Surrogate-model predictions for possibly hypothetical materials (not simulated directly)

Task: estimate the ML-DFT (r2SCAN) result for an amorphous SiO2/HfO2 gate stack with 75% Ho–25% Pr oxide dipole layer (remark: a learned potential made the glass; this method failed a lab check; the HfO2 is largely crystalline).
Answer: ΔV_T -0.42 V

Task: estimate the ML-r2SCAN+U result for CaCu3Sn4O12 (Pbca).
Answer: effective mass of holes 8 m_e

Q: What does ML-r2SCAN+U+rVV10 give for BaCaNiF7 (P21/c)?
A: The effective mass of holes is 14 m_e.

Q: What does ML-r2SCAN with HSE06's shift give for Hf0.43Al0.3Lu0.27OxNy glass (N/(N+O) = 0.2) (remark: a learned potential made the glass; this method failed a lab check)?
A: The predicted Tauc band gap is 4.1 eV.